Calculated results with some random noise added

Compound & Symmetry & Case & Theory & Remark & Result \\
\hline
Hf0.5Zr0.5O2 in hafnia's polar orthorhombic form, with Hf and Zr in alternate (001) planes & - & La_Zr-W_Hf pair & approximate HSE06 & some electrons of La_Zr–W_Hf(-4) may be the host's own; some electrons of La_Zr–W_Hf(-5) may be the host's own; La_Zr–W_Hf(-5) may not be converged & -4/-5 ionization level above the VBM 5.59 eV \\
GeO2 & P3121 & Zr migration by the interstitial mechanism, α-quartz, charge +2 & approximate HSE06 & At the highest saddle the closed shell isn't the lowest electronic state & activation energy for migration (along [0 0 1]) 3.02 eV \\
monoclinic HfO2 & - & H atom at an interstitial site beside a Ti atom occupying a Hf site & approximate HSE06 & - & binding energy (positive if they attract) (Fermi level at the host's own trapped hole's level) -0.14 eV \\
wurtzite AlN & - & C at a N site next to substitutional Ca on the Al sublattice & approximate HSE06 & - & ε(-1/-2) referenced to the valence band edge 3.32 eV \\
rhombohedral perovskite LaAlO3 & - & F on O's site next to N on O's site & approximate HSE06 & - & ε(+1/0) above the valence band maximum 2.38 eV \\
monoclinic ZrO2 & - & complex of Si substituting for Zr and a single O vacancy at nearest-neighbour separation & approximate HSE06 & some electrons of Si_Zr(-2) may be the host's own & fixed-charge binding energy (q = -2) 0.63 eV \\
monoclinic Ga2O3 & - & C_O-Zr_Ga complex & approximate HSE06 & - & ε(+1/-1) referenced to the valence band edge 3.32 eV \\
cubic Sc2O3 & Ia-3 & Mg substituting for Sc directly beside Mg at a site normally held by Sc & approximate HSE06 & the host may rearrange around Mg_Sc–Mg_Sc(+2); the host may rearrange around Mg_Sc(+1) & equilibrium binding energy at the host's own trapped hole's level 0.99 eV \\
4H-SiC & P63mc & C on Si's site next to C on Si's site & approximate HSE06 & - & binding energy (positive if they attract) (Fermi level at the valence band's top) 0.44 eV \\
zinc-blende GaP & - & 1NN complex of one Si atom in place of a host Ga atom with the Si-on-Ga substitution & approximate HSE06 & - & +2/+1 transition level relative to the CBM (downward) 0.59 eV \\
zinc-blende GaAs & - & Cu_Ga-Zn_Ga complex & approximate HSE06 & - & complex binding energy for total charge -3 -0.86 eV \\
sinoite (Si2N2O) & - & C-on-N substitution and O substituting for N on neighbouring sites & approximate HSE06 & C_N–O_N(0) has rearranged away from the named sites & binding energy at E_F = mid-gap 1.22 eV \\
Ge-I & - & N on the Ge site paired with S replacing a Ge atom & approximate HSE06 & - & pair binding energy for a Fermi level at the valence band's top 1.46 eV \\
silicon & - & As_Si-V_Si complex & approximate HSE06 & - & ε(0/-1) measured down from the conduction band edge 0.21 eV \\
bixbyite Y2O3 & - & Hf on Y's site next to Zr on Y's site & approximate HSE06 & - & binding energy with the Fermi level at the host's own trapped hole's level -0.08 eV \\
diamond & - & B on C's site next to B on C's site & approximate HSE06 & - & reaction energy gain for B_C(-1) + B_C(-1) + 2 h⁺ → B_C–B_C(0) 1.5 eV \\